Machine-learned estimates follow: all values approximate what the named method would give, and none is a calculation or measurement. Some random noise has been added.

The surrogate r2SCAN value of the relaxed separation work for Pd(001) in contact with SrMoO3(110) across an interface containing 6.8e14 atoms/cm² of O (remark: not checked against measurements) is 0.4 J/m².
Within surrogate r2SCAN, the relaxed separation work for the Mg(0001)/B-ended VB2(0001) stack with C at 0.42 monolayer coverage between the layers (remark: not checked against measurements) comes to 2.2 J/m².
The work of separation (relaxed separated slabs minus the joined interface, per unit area, with the impurity on its preferred side) for the Cd(0001)/B-ended HfB2(0001) stack with a sheet density of 9.8e14 C atoms per cm² between the layers (remark: not checked against measurements), according to surrogate r2SCAN, is 0.56 J/m².
Turning to the Zn(0001)/LaScO3(100) interface with 6.6 atoms/nm² of S (remark: not checked against measurements), the surrogate r2SCAN film-substrate work of separation (including relaxation, with the impurity remaining on the surface where it is more stable) amounts to 1.0 J/m².
According to surrogate r2SCAN+rVV10, the relaxed film-substrate work of separation for Sn(100) on V-ended SrVO3(001) with Cl impurities at 8.2e14 cm⁻² between them (remark: this method has passed no lab check, and failed one on pairs that react) equals 1.0 J/m².
Method: surrogate r2SCAN+rVV10; property: relaxed film-substrate work of separation; structure: Al(001) in contact with Mg-ended KMgF3(001) across an interface containing 8.9 atoms/nm² of O (remark: this method failed a lab check: a work of adhesion's change between two substrates); value: about 0.93 J/m².
We consider Pt(001) on PtCoO2(11-20) with C at a dose of 5.8e14 cm^-2 where the two meet (remark: this method has passed no lab check, and failed one on pairs that react), for which the surrogate r2SCAN+rVV10 relaxed adhesion energy (work per area to split the interface, minimized over which surface keeps the impurity) is 2.08 J/m².
Turning to the interface between Bi(0001) and CoSi2(110) containing Mn impurities at 9.2e14 cm⁻² (remark: not checked against measurements), the surrogate r2SCAN relaxed work of separation (cost per unit area of detaching the film, with the impurity on the more favourable face) amounts to 1.08 J/m².
The relaxed separation work (lower of the values for leaving the impurity on the film or on the substrate) for W(110)/TiC(110) with 13.9 H atoms per square nanometre between film and substrate (remark: not checked against measurements), according to surrogate r2SCAN, is 2.68 J/m².
The relaxed film-substrate work of separation for CoAl(110) on ε-TaN-type TaN(11-20) with Mn impurities at 6.4e14 cm⁻² where the two meet (remark: this method has passed no lab check, and failed one on pairs that react), according to surrogate r2SCAN+rVV10, is about 3.0 J/m².
The short answer is that the surrogate r2SCAN+rVV10 interfacial work of separation for Pt3Sn(111) on PbO(001) with 6.3e14 atoms/cm² of O where the two meet (remark: this method failed a lab check: a work of adhesion's change between two substrates) is 0.9 J/m².
Question: For a layer of Ir(111) on a substrate of La2O3(0001) with S at an areal density of 11.2 nm^-2 sandwiched between them (remark: not checked against measurements), what is the relaxed separation work (lower of the values for leaving the impurity on the film or on the substrate) in surrogate r2SCAN? Answer: about 0.4 J/m².
